Surrogate-model predictions

When Zn on the Ag site paired with a Ag vacancy in Ag (fcc) is calculated with ML-r2SCAN, the kinetic barrier to long-range diffusion is 0.59 eV.
When interstitial Se atoms with charge 0 in rutile GeO2 is calculated with ML-predicted r2SCAN, the migration energy is 0.69 eV.
We ran estimated r2SCAN on substitutional B on the Hf sublattice diffusing with a Hf vacancy, q = -5 in HfO2 (polar orthorhombic) and found that its diffusion barrier is 2.18 eV.
We ran surrogate r2SCAN on vacancy-mediated I_As (V_As partner) carrying total charge -1 in GaAs (zinc-blende) and found that its long-range migration barrier is 3.1 eV.
When diffusing Si interstitials in charge state +4 in ZnS (zinc-blende) is calculated with ML-predicted HSE06, the migration barrier is 2.07 eV.
We ran ML-r2SCAN on Pd migration by the vacancy mechanism in C (Fd-3m) (diamond-cubic, on C's site, paired with a vacancy of C, charge +1) and found that its long-range migration barrier is 7.32 eV.
When Ca(i), q = +2 in HfZrO4 (ordered ferroelectric) is calculated with surrogate HSE06, the migration barrier is 2 eV.
We ran ML-r2SCAN on interstitial C atoms with charge -2 in zinc-blende GaSb and found that its migration barrier is 0.88 eV.
We ran ML-r2SCAN on Sr in interstitial configuration carrying total charge +2 in BN (P63/mmc) (hexagonal) and found that its energy barrier for diffusion (excluding formation) is 0.58 eV.
When the interstitial He atom in the +2 charge state in InGaAs2 (P-4m2) (ordered zinc-blende) is calculated with ML-r2SCAN, the migration energy is 0.68 eV.
We ran estimated DFT (r2SCAN) on vanadium migration by the interstitial mechanism in ZrO2 (P21/c) (monoclinic, charge +2) and found that its migration barrier is 2.68 eV.
When Mo on interstitial sites in charge state +4 in zinc-blende AlAs is calculated with ML-predicted r2SCAN, the migration barrier is 1.96 eV.